Estimated by a model fitted to DFT

## α-quartz silicon(IV) oxide, Sc_Si–Sn_Si pair
ML-estimated HSE06 results
remark: shallow levels aren't counted
ε(+1/0) − Ev: 0.49 eV

## gallium monoarsenide, O_As–Se_As pair
surrogate HSE06 results
association energy (O_As^{•} + Se_As^{•} -> (O_As–Se_As)^{••}, energy released on pairing): -0.15 eV

## beta-gallium sesquioxide, Cd_Ga–F_O pair
ML-estimated HSE06 results
association energy (Fermi level at the host's own trapped hole's level, energy released on pairing): 0.09 eV

## zircon-type hafnium(IV) silicate, Al_Si–Mg_Si pair
ML-HSE06 results
association energy (Al_Si′ + Mg_Si^{•} -> (Al_Si–Mg_Si)^{×}, energy released on pairing): 0.78 eV

## ZnTe [F-43m], Pt migration by the interstitial mechanism, zinc-blende, charge 0
surrogate r2SCAN results
migration barrier: 0.64 eV

## gallium(III) antimonide, Ga_Sb–Co_i pair
estimated HSE06 results
remark: shallow levels aren't counted
Ec − ε(0/-1): 0.66 eV

## rutile (titanium(IV) oxide), Li_Ti–Si_Ti pair
surrogate HSE06 results
association energy (neutral pair from neutral constituents, energy released on pairing): 0.37 eV

## m-hafnium(IV) oxide, Al_Hf–Sr_Hf pair
ML-HSE06 results
remark: shallow levels aren't counted
ε(-1/-3) − Ev: 1.98 eV